Every entry in this file is a machine-learned estimate of what the listed functional would return, not a calculated or measured result. Some random noise has been added.

For a system consisting of the Mo(110)/rock salt-type TaN(001) interface with Cr at 10.4 atoms per nm² (remark: this method has passed no lab check, and failed one on pairs that react), the surrogate r2SCAN+rVV10 work of separation after relaxation is 4.4 J/m2.
System: a cluster of two Mg and one Se substituted next to a vacancy in silicon; functional: surrogate HSE06; overall cluster binding energy (all species neutral, positive when more stable than the fully separated parts): 6.8 eV.
In the surrogate r2SCAN description of Sn(100) bonded to ZnO(10-10) (wurtzite structure) with H at an areal density of 2.6 nm^-2 in between (remark: not checked against measurements), the relaxed separation work (lower of the values for leaving the impurity on the film or on the substrate) is 0.4 J/m2.
Entry for Zn at an interstitial site in the interfacial region of NiAs2/Si(001) (remark: an idealized interface): surrogate r2SCAN bulk-to-interface transfer energy (dopant energy at the best interface site minus that in the semiconductor) = -2.4 eV.
